According to ML-r2SCAN shifted to the HSE06 gap, BaAgScTeS<sub>2</sub> in Cmcm has a zero-frequency electronic birefringence Δn(0) of 0.150.
At the ML-r2SCAN level, BaCd5P2 in Immm shows a worst-axis ρ<sub>0λ</sub> of 59 ×10⁻¹⁶ Ω m².
At the ML-r2SCAN level, SrCaTa6V6O32 in P21/m (at 300 K) shows a phonon thermal conductivity of 1.64 W m-1 K-1.
According to ML-r2SCAN, NaAu (sodium auride) in Pm-3m has an E of 35.1 GPa.
At the ML-r2SCAN level, intermetallic TiNbMoZn in P-3 shows a C12 of 132 GPa.
At the ML-r2SCAN level, intermetallic LaAg<sub>6</sub>Al in P4/mmm shows an unscreened Drude plasma frequency ħω_p of 4.83 eV.
At the ML-r2SCAN level, CaMgTa<sub>2</sub>GeO<sub>9</sub> in Pm-3m shows a ZPE of 68.8 meV per atom.
According to ML-r2SCAN, Li4Ca3Sc2As6O23 in P-1 has a highest zone-centre LO frequency of 955 cm⁻¹.